Within ML-r2SCAN+rVV10 with HSE06 band edges, P6/mmm LaGa2(10-11)/Pnma LaLuO3(100) (remark: this method failed a lab check) is found to have an n-type Schottky barrier of 2.61 eV. Within ML-r2SCAN+rVV10 with HSE06 band edges, P6/mmm ZrB2(11-20) on R-3m NaInS2(10-14) (remark: this method failed a lab check) is found to have an n-type Schottky barrier of 0.44 eV. Cmcm ZrGe2(021) on P-3m1 HfS2(0001) was studied in ML-r2SCAN+rVV10 with HSE06 band edges (remark: this method failed a lab check), where its n-type Schottky barrier equals 0.23 eV. Im-3m Mo(110)/P4/nmm LaSF(001) was studied in ML-r2SCAN+rVV10 with HSE06 band edges (remark: this method failed a lab check), where its n-type Schottky barrier equals -0.18 eV. P63/mmc AuSn(10-11) on R-3m NaHoS2(10-11) was studied in ML-r2SCAN+rVV10 with HSE06 band edges (remark: this method failed a lab check; 4f levels left out), where its n-type Schottky barrier equals 1.04 eV. Within ML-r2SCAN+rVV10 with HSE06 band edges, Pnma Cr3C2(001)/Fm-3m HfO2(111) (remark: this method failed a lab check) is found to have an n-type Schottky barrier of 1.65 eV. P-6m2 ZrTe(10-11)/Fm-3m NaCl(100) was studied in ML-r2SCAN+rVV10 with HSE06 band edges (remark: this method failed a lab check), where its n-type Schottky barrier equals 0.89 eV. P4/mmm TiAlN2(001) [rock salt (100)]/Fm-3m CaO(100) was studied in ML-r2SCAN+rVV10 with HSE06 band edges (remark: this method failed a lab check), where its n-type Schottky barrier equals 0.66 eV. Within ML-r2SCAN+rVV10 with HSE06 band edges, Pnma PtSi(101)/P63/mmc WSe2(0001) (remark: this method failed a lab check) is found to have an n-type Schottky barrier of 0.72 eV. P63/mmc MnAs(10-11)/F-43m ZnTe(110) was studied in ML-r2SCAN+rVV10 with HSE06 band edges (remark: this method failed a lab check), where its n-type Schottky barrier equals 1.13 eV. Fm-3m YB12(110)/P-3m1 CaMg2Sb2(0001) was studied in ML-r2SCAN+rVV10 with HSE06 band edges (remark: this method failed a lab check), where its n-type Schottky barrier equals 0.71 eV. Within ML-r2SCAN+rVV10 with HSE06 band edges, Pm-3m PrB6(111) on Fddd RuGa2(010) (remark: this method failed a lab check; 4f levels left out) is found to have an n-type Schottky barrier of 0.73 eV.